# A fitted model's guesses for known or invented materials

We ran ML-r²SCAN on CaP2 (space group No. 33) and found that its static dielectric constant is 12.

When LaLi2O4 (space group Ima2) is calculated with ML-r2SCAN+U, the predicted band gap is 1.1 eV.

We ran ML-r²SCAN on CaSb2O6 (space group No. 193) and found that its shear modulus is 53 GPa.

We ran ML-r2SCAN on a learned potential's paths on Ta migration by the vacancy mechanism in TaRh2Ir (space group P4/mmm) (path: the easiest) and found that its migration barrier is 3.2 eV.

When YPr(BO3)2 (space group R-3) is calculated with ML-r²SCAN, the bulk modulus is 136 GPa.

We ran ML-r²SCAN on Ca4AcO(AlO3)3 (space group No. 4) and found that its electron effective mass is 0.5 electron masses.

When Fr2Na4Zn2O5 (space group No. 12) is calculated with ML-r²SCAN, the formation energy is -1.4 eV per atom.

When Cs2Li2SBr2 (space group No. 139) is calculated with ML-r2SCAN+rVV10, the hole mass is 2.0 m_e.

When In0.125Ga0.875Sb/In0.9375Al0.0625As0.25P0.75 on GaAs(110) is calculated with ML-HSE06 + SOC (remark: this method failed a lab check), the electron barrier from the first layer into the second is 0.0 eV.

When Mg2MnGeS5 (space group No. 82) is calculated with ML-r²SCAN, the electron effective mass is 1.3 electron masses.

We ran ML-r2SCAN+rVV10 on Ta(100)/PdSe2 monolayer and found that its unrelaxed work of separation is 6.4 J/m².

When the interface between crystalline MoTiN2 and a-HfO2 is calculated with ML-r²SCAN (remark: a learned potential made the glass), the unrelaxed work of separation is 2.0 J/m².

We ran ML-HSE06 on Ho3AsON4 (space group No. 15) and found that its electronic permittivity is 5.7.

When I-42m Zr3GeO8(101) on I41/a CaMoO4(001), fit 3 is calculated with ML-r2SCAN+rVV10 with HSE06 band edges, the valence offset (film less substrate) is 0.8 eV.

We ran ML-r2SCAN with HSE06 band edges on a Mg-for-Y substitution (Mg_{Y}) in YGG (Y3Ga5O12) (in the growth that favours it most) (remark: further charges may be stable) and found that its formation energy with Fermi level in mid gap is 1.3 eV.

When a single Bi ↔ Mo site swap in γ-Bi2MoO6 (charge: 0) is calculated with ML-r²SCAN, the energy to exchange two nearby atoms is 2.1 eV.